Approximate values: calculated results with some random noise added.

For the conduction band discontinuity (Zr0.8Mg0.2O1.8 relative to MoS2) for amorphous Zr0.8Mg0.2O1.8 on monolayer MoS2 (remark: a learned potential made the glass; this method failed its lab check), the approximate r2SCAN with hybrid band edges value is about 2.3 eV.
For the unrelaxed work of adhesion of crystalline Mo3Pb on amorphous Al2O3 with 2 O/nm² between them (remark: a learned potential made the glass), approximate r2SCAN meta-GGA yields about 2.05 J m⁻².
For InGaSb (In content 6.25%)/InAs, strained to GaSb (110), the Ec(InAs) - Ec(In0.0625Ga0.9375Sb) at the approximate HSE06 + spin-orbit coupling level of theory is -1.02 eV.
For N in place of As or P at the interface of In0.5Al0.5As on InP(001) (1.43×10¹⁴ per cm²), the site energy w.r.t. the main interface site (substituting for P, 4th InP atomic layer) at the approximate r2SCAN meta-GGA level of theory is 0.3 eV.
For the Fe(111)/TlErS2(0001) contact (remark: this method failed a lab check: a barrier's change between two metals on one substrate; 4f levels left out), the Ec − EF at the interface at the approximate r2SCAN+rVV10 with HSE06 band edges level of theory is 0.82 eV.
We report the approximate HSE06 hybrid DFT Ec − ε(2-/0) for B on Mg's site next to interstitial H in MgO (Fm-3m) (remark: at or just beyond a band edge in HSE06) as 0.03 eV.
Here the ΔE_seg (bulk reference) for Sb substituting for Si in atomic layer 1 of the interface between amorphous Co0.50Si0.50 and Si (site 2, coordinated by 3 Co and 4 Si, sample 1) is given by approximate HSE06 + spin-orbit coupling as about -0.59 eV.
In this work, the binding energy of the complex (positive = bound) for EF at midgap for the B(Si)–Hf(Si) center in β-Si3N4 (P63/m) at the approximate HSE06 hybrid DFT level is 0.14 eV.
If you need the diffusion activation energy for V(Al)-mediated Au(Al) diffusion in fcc Al, approximate r2SCAN meta-GGA gives 1.4 eV.
With approximate r2SCAN+rVV10, the rigid work of separation for the ZrC(100)–monolayer WSSe (S side down) interface is about 0.62 J m⁻².
